Estimated by a model fitted to DFT

Crystal & Functional & Remark & Ideal work of separation (W_sep) [J/m²] \\
\hline
Fm-3m LaSe(100) on F-43m CdS(110) & ML-estimated r2SCAN+rVV10 & this method failed a lab check: work of separation & 1 \\